# Surrogate-model predictions for materials that may not exist

Within ML-r2SCAN+rVV10 and r2SCAN, Ca4P2S in I-42d is found to have a second-order elastic constant C66 of 26.3 GPa.
TlGa5Te8 in C2 was studied in ML-r2SCAN+rVV10, where its second-order elastic constant C66 equals 17.1 GPa.
U3Co8Ni5 in C2/m was studied in ML-DFT (r2SCAN), where its second-order elastic constant C66 equals 68.2 GPa.
CoPt4 in I4/mmm was studied in ML-DFT (r2SCAN), where its second-order elastic constant C66 equals 47.7 GPa.
Sc4In5Zr in P4/mmm was studied in ML-DFT (r2SCAN), where its second-order elastic constant C66 equals 44.3 GPa.
Within ML-DFT (r2SCAN), Bi2GeO5 in Cmc21 is found to have a second-order elastic constant C66 of 44.2 GPa.
Within ML-DFT (r2SCAN), TmCo5Si2 in Immm is found to have a second-order elastic constant C66 of 100.3 GPa.
Zn3Ga2Si4 in C2/m was studied in ML-DFT (r2SCAN), where its second-order elastic constant C66 equals 35.7 GPa.
Within ML-DFT (r2SCAN), CaTiGe2 in Cmcm is found to have a second-order elastic constant C66 of 43.9 GPa.
Within ML-DFT (r2SCAN), U3Si2 in P4/mbm is found to have a second-order elastic constant C66 of 59.2 GPa.
Within ML-r2SCAN+rVV10, AgCuSrSiTe4 in I-4 is found to have a second-order elastic constant C66 of 19.5 GPa.
Within ML-DFT (r2SCAN), YScGa2 in P4/mmm is found to have a second-order elastic constant C66 of 66.1 GPa.
Within ML-DFT (r2SCAN), Y2FeIrNi in Pmm2 is found to have a second-order elastic constant C66 of 41.6 GPa.
PtMn14Si in Amm2 was studied in ML-DFT (r2SCAN), where its second-order elastic constant C66 equals 72.2 GPa.
Within ML-DFT (r2SCAN), Pd5RuMn4 in P4/mmm is found to have a second-order elastic constant C66 of 61.6 GPa.
YMn2Ge2 in I4/mmm was studied in ML-DFT (r2SCAN), where its second-order elastic constant C66 equals 54.1 GPa.
AgInTe2O8 in Cmmm was studied in ML-DFT (r2SCAN), where its second-order elastic constant C66 equals 9.8 GPa.
Within ML-DFT (r2SCAN), HfMg5MnCrCoRh3 in Cmcm is found to have a second-order elastic constant C66 of 52.2 GPa.
Within ML-r2SCAN+rVV10, Tl2Zn3S4 in P-1 is found to have a second-order elastic constant C66 of 16.9 GPa.
Within ML-DFT (r2SCAN), Mg2PdHf in P4/mmm is found to have a second-order elastic constant C66 of 48.6 GPa.
Within ML-DFT (r2SCAN), CoNi8 in I4/mmm is found to have a second-order elastic constant C66 of 55.2 GPa.
Cs2O3 in Cmc21 was studied in ML-r2SCAN+rVV10 and r2SCAN, where its second-order elastic constant C66 equals 9.1 GPa.
Within ML-r2SCAN+rVV10, ThFeB in P4/nmm is found to have a second-order elastic constant C66 of 82.9 GPa.
ScCoSn in Pnma was studied in ML-DFT (r2SCAN), where its second-order elastic constant C66 equals 54.3 GPa.
Within ML-r2SCAN+rVV10, BaTb2Se4 in Pnma is found to have a second-order elastic constant C66 of 30.7 GPa.
BiNbO4 in C2/c was studied in ML-DFT (r2SCAN), where its second-order elastic constant C66 equals 42.1 GPa.
HfV2Al4 in I4/mmm was studied in ML-DFT (r2SCAN), where its second-order elastic constant C66 equals 136.0 GPa.
Within ML-DFT (r2SCAN), Al3Zn6Ga3Ag4 in Immm is found to have a second-order elastic constant C66 of 28.9 GPa.
Sc4Ge4C in P4/nmm was studied in ML-DFT (r2SCAN), where its second-order elastic constant C66 equals 76.3 GPa.
BaCo(PO4)F in P212121 was studied in ML-r2SCAN+U, where its second-order elastic constant C66 equals 36.6 GPa.
W4ZnAl3 in Pmmm was studied in ML-DFT (r2SCAN), where its second-order elastic constant C66 equals 149.2 GPa.
TlFe3TeSe3Br4 in Pmc21 was studied in ML-r2SCAN+U, where its second-order elastic constant C66 equals 13.2 GPa.